Neural-network predictions for known or invented materials (not simulated directly):

We ran an ML model of a dielectric-dependent hybrid + spin-orbit coupling on LaSc₀.₅In₀.₅O₃/Ba₀.₅Sr₀.₅Zr₀.₂₅Sn₀.₇₅O₃ on LaLuO₃(001) (remark: this method failed a lab check) and found that its valence band step from Ba₀.₅Sr₀.₅Zr₀.₂₅Sn₀.₇₅O₃ to LaSc₀.₅In₀.₅O₃ is 0.54 eV.

We ran an ML model of a dielectric-dependent hybrid + spin-orbit coupling on Ba₀.₅Ca₀.₅GeO₃/CaZr₀.₇₅Hf₀.₂₅O₃ on Ba₀.₅Sr₀.₅HfO₃(001) (remark: this method failed a lab check) and found that its valence band step from CaZr₀.₇₅Hf₀.₂₅O₃ to Ba₀.₅Ca₀.₅GeO₃ is 0.56 eV.

When LaAl₀.₂₅Sc₀.₇₅O₃/CaZrO₃ on BaTiO₃(001) is calculated with an ML model of a dielectric-dependent hybrid + spin-orbit coupling (remark: this method failed a lab check), the valence band step from CaZrO₃ to LaAl₀.₂₅Sc₀.₇₅O₃ is 0.54 eV.

We ran an ML model of a dielectric-dependent hybrid + spin-orbit coupling on Y₀.₅Bi₀.₅ScO₃/CaSnO₃ on KTaO₃(001) (remark: this method failed a lab check) and found that its valence band step from CaSnO₃ to Y₀.₅Bi₀.₅ScO₃ is 1.73 eV.

We ran an ML model of a dielectric-dependent hybrid + spin-orbit coupling on SrSnO₃/BiLuO₃ on SrHfO₃(001) (remark: this method failed a lab check) and found that its valence band step from BiLuO₃ to SrSnO₃ is -1.60 eV.

We ran an ML model of a dielectric-dependent hybrid + spin-orbit coupling on YGa₀.₂₅Sc₀.₇₅O₃/SrSn₀.₂₅Ti₀.₇₅O₃ on CaSnO₃(001) (remark: this method failed a lab check) and found that its valence band step from SrSn₀.₂₅Ti₀.₇₅O₃ to YGa₀.₂₅Sc₀.₇₅O₃ is 0.01 eV.

We ran an ML model of a dielectric-dependent hybrid + spin-orbit coupling on NaTa0.25Sb0.75O3/Ca0.5Pb0.5SnO3 on KTa0.5Sb0.5O3(001) (remark: this method failed a lab check) and found that its valence band step from Ca₀.₅Pb₀.₅SnO₃ to NaTa₀.₂₅Sb₀.₇₅O₃ is -1.27 eV.

When β-(Al₀.₆₂₅Ga₀.₃₇₅)₂O₃/β-Al₁.₂₅In₀.₂₅Ga₀.₅O₃ on β-AlGaO₃(010) is calculated with an ML model of a dielectric-dependent hybrid + spin-orbit coupling (remark: this method failed a lab check), the valence band step from β-Al₁.₂₅In₀.₂₅Ga₀.₅O₃ to β-Al₁.₂₅Ga₀.₇₅O₃ is 0.06 eV.

When β-Al₁.₂₅In₀.₅Ga₀.₂₅O₃/β-Ga₂O₃ on β-Al₀.₅In₀.₅GaO₃(2̄01) is calculated with an ML model of a dielectric-dependent hybrid + spin-orbit coupling (remark: this method failed a lab check), the valence band step from β-Ga₂O₃ to β-Al₁.₂₅In₀.₅Ga₀.₂₅O₃ is -0.04 eV.

We ran an ML model of a dielectric-dependent hybrid + spin-orbit coupling on BaTiO3/Ba0.5Ca0.5Hf0.75Ti0.25O3 on PbZr0.25Ti0.75O3(001) (remark: this method failed a lab check) and found that its valence band step from Ba₀.₅Ca₀.₅Hf₀.₇₅Ti₀.₂₅O₃ to BaTiO₃ is 0.69 eV.

When NaNb₀.₇₅Sb₀.₂₅O₃/BaTi₀.₇₅Ge₀.₂₅O₃ on BaTiO₃(001) is calculated with an ML model of a dielectric-dependent hybrid + spin-orbit coupling (remark: this method failed a lab check), the valence band step from BaTi₀.₇₅Ge₀.₂₅O₃ to NaNb₀.₇₅Sb₀.₂₅O₃ is -0.27 eV.

We ran an ML model of a dielectric-dependent hybrid + spin-orbit coupling on Sr₀.₅Pb₀.₅SnO₃/Ba₀.₅Pb₀.₅HfO₃ on LaScO₃(001) (remark: this method failed a lab check) and found that its valence band step from Ba₀.₅Pb₀.₅HfO₃ to Sr₀.₅Pb₀.₅SnO₃ is -0.07 eV.

We ran an ML model of a dielectric-dependent hybrid + spin-orbit coupling on KTaO₃/SrSnO₃ on NaNbO₃(001) (remark: this method failed a lab check) and found that its valence band step from SrSnO₃ to KTaO₃ is 0.37 eV.

When BiGaO₃/PbZr₀.₅Ti₀.₅O₃ on Sr₀.₅Pb₀.₅SnO₃(001) is calculated with an ML model of a dielectric-dependent hybrid + spin-orbit coupling (remark: this method failed a lab check), the valence band step from PbZr₀.₅Ti₀.₅O₃ to BiGaO₃ is -0.09 eV.

We ran an ML model of a dielectric-dependent hybrid + spin-orbit coupling on PbHfO₃/KTa₀.₅Nb₀.₅O₃ on Ba₀.₅Pb₀.₅Sn₀.₅Ti₀.₅O₃(001) (remark: this method failed a lab check) and found that its valence band step from KTa₀.₅Nb₀.₅O₃ to PbHfO₃ is 0.73 eV.

We ran an ML model of a dielectric-dependent hybrid + spin-orbit coupling on SrZr₀.₇₅Sn₀.₂₅O₃/PbZrO₃ on PrScO₃(001) (remark: this method failed a lab check) and found that its valence band step from PbZrO₃ to SrZr₀.₇₅Sn₀.₂₅O₃ is -1.41 eV.